{"formula": "cadmium zinc telluride (CdZnTe2)", "sg": "P-4m2, tetragonal", "case": "cobalt-on-cadmium substitution (Co_Cd)", "xc": "ML-r²SCAN+rVV10 with HSE06 band edges", "remark": "further charges may be stable", "(+/0) charge transition level below the CBM [eV]": 2.0}
{"formula": "calcium nickel antimonide (CaNi2Sb2)", "sg": "I4/mmm, tetragonal", "xc": "ML-DFT (r2SCAN)", "imaginary part of the dielectric constant due to interband transitions at 1.5 eV": 13}